Neural-network predictions for materials that may not exist (not simulated directly):

| Formula | Symmetry | Case | Method | Remark | Result |
|---|---|---|---|---|---|
| film of cubic LaPb3(110) on stannite Cu2CdGeTe4(001) | - | - | ML-r2SCAN+rVV10 | this method failed a lab check | work of separation (WoS) 1.09 J/m^2 |
| Na4Sc3PuS8 | R-3m | Cr on Pu's site | an ML model of the study of a defect (r2SCAN+rVV10, against HSE06's band edges) | further charges may be stable | ΔE_f of the defect at midgap under optimal growth conditions for its formation 0.47 eV |